Approximate values from a learned model for known or invented materials.

Calculations on V3Rh4Zn (space group Pmma) with ML-r²SCAN yield a G-modulus of 88 GPa. Calculations on the dilute limit of Ga doping in indium (In) (space group I41/amd, no. 141) with ML-r²SCAN yield a solution energy referenced to the solute's elemental chemical potential of 0.4 eV. With ML-r2SCAN+U, we obtain for SrZnNiP2O8 (space group R3, no. 146) an E_f of -2.5 eV/atom. With ML-r²SCAN, we obtain for a (011) slab of SrSbF5 (space group Pbcm, no. 57) (from the bulk band edges) a valence band maximum below the vacuum level of 7.1 eV. With ML-r2SCAN+rVV10, we obtain for ZrScSbTe (space group Pmma, no. 51) an E_f of -1.1 eV/atom. Calculations on LaAgSe2 (space group P-421m) with ML-r²SCAN (remark: without LO-TO splitting) yield a highest Γ-point phonon frequency of 182 1/cm. Calculations on the KxNa1−xTaO3 (x = 0.5)–PbZrxTi1−xO3 (x = 0.25) heterointerface (substrate: BaSnO3(001)) with an ML model of a dielectric-dependent hybrid + spin-orbit coupling (remark: this method failed a lab check) yield a conduction-band edge of PbZr0.25Ti0.75O3 above that of K0.5Na0.5TaO3 of -0.3 eV. With ML-r²SCAN, we obtain for Hf0.61Zr0.31Ba0.08O1.92 glass (remark: a learned potential made the glass) a total dielectric constant (electronic + ionic) of 20. Calculations on Sc0.65P0.29Bi0.06O1.79 glass with ML-r²SCAN (remark: a learned potential made the glass) yield a total dielectric constant (electronic + ionic) of 14. With ML-r²SCAN, we obtain for Al2O3 with a HfIr overlayer, with 7 interfacial O atoms per nm² (remark: a learned potential made the glass; this method failed a lab check) an effective work function (EWF) of 4.3 eV. Calculations on InAs/In0.1875Al0.8125As0.625Sb0.375 on In0.0625Al0.9375Sb(001) with ML-HSE06 + spin-orbit coupling (remark: this method failed a lab check) yield a conduction-band edge of In0.1875Al0.8125As0.625Sb0.375 above that of InAs of 1.1 eV. With an ML model of the study of a defect (r2SCAN+rVV10, against HSE06's band edges, with one trapped carrier's self-interaction removed), we obtain for Cu_Zn in ZnMg4Se5 (space group R3m, no. 160) (remark: further charges may be stable) an E_f(defect) at EF = (EV + EC)/2 for the most favorable chemical potentials of 0.4 eV. Calculations on the AlAs1−xPx (x = 0.375)–InxGa1−xP (x = 0.125) heterointerface (substrate: GaAs(001)) with ML-HSE06 + spin-orbit coupling (remark: this method failed a lab check) yield a conduction-band edge of In0.125Ga0.875P above that of AlAs0.625P0.375 of 0.2 eV. Calculations on Fe3ZrHfF14 (space group Pc, no. 7) with ML-r2SCAN+U yield a G-modulus of 22 GPa. With ML-PBEsol, we obtain for IrRu2 (space group R-3m, no. 166) a G-modulus of 208 GPa. With ML-r²SCAN, we obtain for CaPtCu4 (space group P-6m2) an E_f of -0.3 eV/atom. With ML-r2SCAN+rVV10, we obtain for a (10-2) slab of NaTlO3·H2O (space group P21/m, no. 11) a surface energy of 0.5 J/m². Calculations on Bi4Cr6Zr (space group P-6m2, no. 187) with ML-r²SCAN yield an estimated energy band gap of 0.0 eV. Calculations on TaInTl2S5 (space group C2/m, no. 12) with ML-r2SCAN+D4 yield a bulk modulus B0 of 36 GPa. With ML-r2SCAN+D3, we obtain for Ga0.16Se0.84 glass (remark: a learned potential made the glass) an estimated gap without tail states of 1.3 eV. Calculations on amorphous Nb85Ta11W4 oxide with ML-r2SCAN+rVV10 (remark: a learned potential made the glass) yield a mass per unit volume of 4.5 g/cm^3. With ML-r2SCAN+rVV10, we obtain for the interface between Nb(110) and Pt2Si(112) (remark: this method failed a lab check) a work of separation (WoS) of 4.2 J/m². With ML-r2SCAN+rVV10 with HSE06 band edges, we obtain for a CoAsS(010)/hexagonal ZnS(10-10) [4H polytype] stack a valence-band edge of CoAsS above that of ZnS of 0.5 eV. Calculations on Ba3Ag on amorphous ZrO2 with ML-r²SCAN (remark: a learned potential made the glass) yield an unrelaxed Wad of 2.8 J/m².